- Hf2Ga3 intermetallic (space group #43): ML-r²SCAN optical dielectric constant (imaginary part, 633 nm) 21.6
- CaMgPtIn (space group F-43m): ML-r²SCAN optical dielectric constant (imaginary part, 633 nm) 7.4
- NiRh2Cu intermetallic (space group #99): ML-r²SCAN optical dielectric constant (imaginary part, 633 nm) 27.5
- Y4Cu4Ag2Pt5 intermetallic (space group #139): ML-r²SCAN optical dielectric constant (imaginary part, 633 nm) 17.3